ML-r²SCAN predicts that Ti2ZnSn (space group P63/m) has a formation enthalpy of -0.27 eV/atom. ML-r2SCAN+rVV10 with HSE06 band edges gives P3_221 SiO2(10-10) on top of Pnnm FeP2(010) a valence band discontinuity ΔEv (positive if higher in SiO2) of -3.09 eV. ML-r²SCAN predicts that YSc5In6 (space group Immm) has a ħω_p of 3.33 eV. ML-r²SCAN predicts that a dilute Sb solute in Re (space group P63/mmc) has a solution energy relative to the elemental solute of 1.67 eV. ML-r2SCAN with hybrid band edges predicts that amorphous Al0.9Nd0.1O1.5 on GaN (remark: a learned potential made the glass; this method failed a lab check; 4f levels left out) has a conduction band offset (barrier for electrons) of 2.48 eV. ML-r2SCAN with HSE06's shift predicts that amorphous Cu62Zr38 oxide (remark: a learned potential made the glass; this method failed a lab check) has an estimated Tauc gap of 3.83 eV. ML-r²SCAN gives amorphous Sr73As27 oxynitride with 40% N (remark: a learned potential made the glass) an energy of formation (E_form) of -1.99 eV/atom. ML-r²SCAN gives the (103) surface of UFeAs2 (space group P4/nmm) an E_vac − EF of 3.96 eV. ML-r2SCAN and r2SCAN+rVV10 gives RbPrTe4 (space group P4/nbm, no. 125) a static dielectric constant ε0 of 12.0. ML-r2SCAN+rVV10 predicts that CuZn(110) on top of IrO2(110) (remark: this method failed a lab check) has a work of separation (WoS) of 2.44 J/m^2. ML-r²SCAN predicts that CsGe2F8 (space group C2/m, no. 12) has a formation enthalpy of -2.66 eV/atom. ML-r2SCAN+rVV10 with HSE06 band edges gives Li at the Zn position (Li_Zn) in AgZn2AlTe4 (space group I-42m, no. 121) (in the growth that favours it most) (remark: further charges may be stable) a defect formation enthalpy with the Fermi energy at midgap of -0.18 eV. ML-r2SCAN+rVV10 predicts that amorphous Ge9Ag18P73 (remark: a learned potential made the glass) has an E of 57 GPa. ML-r2SCAN+rVV10 gives a P2_1/m MoTe2(001)/Fm-3m K2PtCl6(110) stack, lattice match 3 (remark: this method failed a lab check) a work of interfacial separation of 0.21 J/m^2. ML-r²SCAN gives YMgB4(100) (space group Cmmm, no. 65) an E_vac − EF of 3.86 eV. ML-r²SCAN gives the (010) surface of Dy5Cd (space group Cmmm) an E_vac − EF of 3.24 eV. ML-HSE06 predicts that Sr4CaTe5 (space group I4, no. 79) has an electronic part of the relative permittivity (εel) of 5.46. ML-r²SCAN gives NaCo2O2 (space group Pnma, no. 62) a hole effective mass of 3.7 mₑ. ML-r2SCAN+D3 predicts that melt-quenched amorphous Te56Ga18Sb15Se11 (remark: a learned potential made the glass) has an energy of formation (E_form) of -0.15 eV/atom. ML-r²SCAN gives the (230) surface of Ge4Te3S (space group Pmn21) a surface energy per unit area of 0.17 J/m^2. ML-r²SCAN predicts that Ag12Zn3In (space group P4/mmm, no. 123) has an estimated Eg of 0.00 eV. ML-r²SCAN gives ErPt2 on GaN(10-10) an interface energy E_int of 0.84 J/m^2. ML-r²SCAN gives Ta3V3B4 (space group Amm2, no. 38) a ħω_p of 4.07 eV. ML-r²SCAN gives Cu3(PO4)2(101) (space group P-1, no. 2) (from the bulk band edges) a valence band maximum below the vacuum level of 6.84 eV.